Estimates for ideal, clean interfaces

| compound | functional | remark | result |
|---|---|---|---|
| C2221 Y3TaO7(010) on Fm-3m RbBr(100) | ML-r2SCAN+rVV10 | - | ideal work of separation (W_sep) 0.49 J/m^2 |
| film of tetragonal TaRu (110) on cubic GdSb (100) | ML-r2SCAN+rVV10 | - | ideal work of separation (W_sep) 2.78 J/m^2 |
| film of cubic V3Ge (111) on orthorhombic AuSn4 (001) | ML-r2SCAN+rVV10 | - | ideal work of separation (W_sep) 2.88 J/m^2 |
| film of hexagonal CdSe (0001)B on cubic PbS (111) | ML-r2SCAN+rVV10 | - | ideal work of separation (W_sep) 0.86 J/m^2 |
| V(110) on TiSi2(001) (C49 structure) | ML-r2SCAN+rVV10 | this method has passed no lab check, and failed one on pairs that react | separation work 4.16 J/m^2 |
| film of hexagonal FeSn (0001) on cubic TiIr3 (110) | ML-r2SCAN+rVV10 | - | ideal work of separation (W_sep) 4.63 J/m^2 |
| film of cubic Mo3Al2C (110) on rhombohedral BaTiO3 (11-20) | ML-r2SCAN+rVV10 | this method failed a lab check: work of separation | ideal work of separation (W_sep) 1.84 J/m^2 |
| film of cubic CdS (100) on cubic SrO (100) | ML-r2SCAN+rVV10 | - | ideal work of separation (W_sep) 0.83 J/m^2 |
| film of orthorhombic Nb2C (201) on cubic NaBr (100) | ML-r2SCAN+rVV10 | this method failed a lab check: work of separation | ideal work of separation (W_sep) 0.52 J/m^2 |
| film of orthorhombic HfSi (110) on tetragonal Si3Ge (112) [diamond structure (110)] | ML-r2SCAN+rVV10 | this method failed a lab check: work of separation | ideal work of separation (W_sep) 2.58 J/m^2 |
| film of cubic Ni3Si (111) on cubic Mo (110) | ML-r2SCAN+rVV10 | - | ideal work of separation (W_sep) 4.85 J/m^2 |
| P63/mcm Hf5Al3N(10-10) on Pm-3m MgAg(110) | ML-r2SCAN+rVV10 | - | ideal work of separation (W_sep) 2.66 J/m^2 |